Values estimated by a neural network for known or invented materials.

PbAsF$_6$Br in C2
functional: ML-r2SCAN meta-GGA
valence-band hole effective mass: 3.08 m₀

YFe$_3$Si$_6$As$_6$Ir in Pmmn, (0 2 1)-oriented surface, from the bulk band edges
functional: ML-HSE06 hybrid DFT
ionization potential (IP): 5.09 eV